Surrogate-model predictions

Q: What does surrogate r2SCAN+rVV10 give for a film of Bi(0001) (R3̄m) on IrO₂(100) (P4₂/mnm)?
A: The work of interfacial separation is 0.95 J m-2.

Task: estimate the surrogate r2SCAN+rVV10 result for a film of Nb₂GaC(0001) (P6₃/mmc) on Nb₂AlC(0001) (P6₃/mmc).
Answer: work of interfacial separation 5.9 J m-2

Task: estimate the surrogate r2SCAN+rVV10 result for Fd-3m Si(100) on I-4 ZnAl2Se4(001).
Answer: work of interfacial separation 0.94 J m-2

Q: What does surrogate r2SCAN+rVV10 give for R-3c Ni3C(01-12) on C2/m Nb2Se(100)?
A: The work of interfacial separation is 2.89 J m-2.